Estimated by a model fitted to DFT

Formula & Functional & Remark & Work of separation [J/m²] \\
\hline
MgPd(110) on top of rhombohedral Al$_2$O$_3$(0001) & surrogate r²SCAN+rVV10 & this method failed a lab check: work of separation & 1.67 \\
BaNb$_4$O$_6$(100) on top of tetragonal GeO$_2$(100) & surrogate r²SCAN+rVV10 & this method failed a lab check: work of separation & 2.15 \\
Sm(0001) on top of TcP$_3$(100) & surrogate r²SCAN+rVV10 & this method failed a lab check: work of separation & 3.05 \\
CuSe$_2$(001) on top of CoSn(20$\bar{2}$1) & surrogate r²SCAN+rVV10 & - & 2.03 \\
NiCl$_2$(0001) on top of 4H SiC(0001)A & surrogate r²SCAN+rVV10 & - & 0.4 \\
Pm-3m CoGa(110) on R-3m BaGeF6(01-12) & surrogate r²SCAN+rVV10 & this method failed a lab check: work of separation & 0.58 \\
MgSb$_2$O$_6$(001) on top of CdTe(100) & surrogate r²SCAN+rVV10 & - & 0.82 \\
Ta$_3$B$_2$(111) on top of MgMoO$_4$(110) & surrogate r²SCAN+rVV10 & this method failed a lab check: work of separation & 1.88 \\
CoSn$_2$(110) on top of PdF$_4$(010) & surrogate r²SCAN+rVV10 & this method failed a lab check: work of separation & 4.52 \\
Nb$_2$B$_3$(010) on top of V(100) & surrogate r²SCAN+rVV10 & - & 4.35 \\
Co(0001)/LaGaO$_3$(120) & surrogate r²SCAN+rVV10 & this method failed a lab check: a work of adhesion's change between two substrates & 1.4 \\
ZrRu(100) on top of TiSi(210) & surrogate r²SCAN+rVV10 & - & 4.11 \\